# Estimates from a network trained on simulations for materials that may not exist

1. Bi2Sn2O7 (space group Cc): ML-r²SCAN rigidity modulus 65 GPa
2. LaPd6As4 (space group P-6m2): ML-r²SCAN rigidity modulus 29.7 GPa
3. ordered K0.5Na0.5As4N7 (space group C2/c): ML-r2SCAN+rVV10 rigidity modulus 42.8 GPa
4. SrCa2MgRh (space group P4/mmm): ML-r²SCAN rigidity modulus 16.9 GPa